Estimates, from a fitted model

Columns: ML-estimated band gap [electron-volts]; ML-estimated maximum zone-centre phonon frequency [cm⁻¹]; ML-estimated linear thermal expansion coefficient [10⁻⁶/K]; ML-estimated heat of formation [eV atom⁻¹]; ML-estimated Young's modulus [GPa]
GePt2Se4 is 0.9, 259, 11.9, -0.41, 70
Al0.64Mn0.36N is 2.8, 770, 6.1, -1.22, 250
Cu3NaSe5Sr2 (C2/m, #12) is 0.73, 240, 21.0, -1.10, 52
BaGa2Se6Si (R3) is 2.8, 443, 11.2, -1.09, 52
Rb2TiLi0.12Ag1.88O4 (P42/mcm) is 2.9, 750, 19.4, -1.79, 43
ZnAg2C4O4N4 is 4.0, 2189, 19.6, -0.40, 23
BeTlVBr2O3 is 2.6, 1133, 18.5, -1.89, 31
Y2AgTe3I is 1.3, 187, 13.5, -1.27, 41
Tl2Te3In2Se is 0.8, 199, 11.6, -0.44, 35
CdTe1.92Se0.08 is 1.0, 176, 14.6, -0.31, 44
K2CaP2S6 (Pna2_1, #33) is 3.7, 586, 23.5, -1.21, 29
KTaSi3O9 is 5.7, 1161, 5.7, -3.05, 110
KCuI3 is 1.6, 172, 32.7, -0.83, 16
Li0.9Ag0.1AsSe2 (Fm-3m, #225) is 1.4, 313, 22.6, -0.57, 41
Eu2CoGe2S6O is 2.0, 592, 10.9, -1.37, 61
BaGeSe3 is 2.0, 308, 15.0, -1.22, 37
Lu0.33Er0.67PO4 is 8.3, 1079, 6.1, -3.39, 170
YTe1.813In0.037 is 0.58, 176, 14.2, -1.45, 72
Si5Se6 is 2.1, 523, 14.1, -0.42, 33
RbNbAgS3 (Cmcm, #63) is 1.5, 392, 22.3, -1.02, 42
CdSe0.85S0.15 is 1.8, 269, 4.4, -0.73, 44
Cd4GeS6Co0.0049Zn0.0001 is 2.5, 380, 8.0, -0.68, 51
LaAs0.97N0.03 is 0.40, 189, 11.1, -1.66, 100
CsSnCl2.44Br0.56 is 2.5, 119, 26.8, -1.57, 25